Rough figures, taken from calculations and perturbed at random.

With the approximate hybrid DFT (HSE06) functional, the binding energy (positive if they attract) (between neutral defects) for an Al–vacancy defect pair (Al_Zn–V_Zn) in wurtzite zinc(II) oxide works out to about 2.28 eV.
In the approximate hybrid DFT (HSE06) description of a Ti–H defect pair (Ti_Hf–Hᵢ) in m-hafnium dioxide, the binding energy (positive if they attract) (between neutral defects) is about 2.5 eV.
Modelling a C–Ti defect pair (C_N–Ti_Al) in w-aluminum nitride with approximate hybrid DFT (HSE06), one finds that the binding energy (positive if they attract) (between neutral defects) is about 3.22 eV.
For Be on Si's site next to interstitial F in 4H-SiC (P63mc) (remark: Be_Si–F_i can rearrange into a lower defect), we find the approximate hybrid DFT (HSE06) binding energy (positive if they attract) (between neutral defects) to be 4.29 eV.
Within the approximate hybrid DFT (HSE06) approximation, the binding energy (positive if they attract) (between neutral defects) for P on N's site next to a vacancy of Ga in wurtzite GaN (P63mc) (remark: P_N–v_Ga(0) can rearrange into a lower defect; P_N–v_Ga can rearrange into a lower defect) takes the value 2.46 eV.
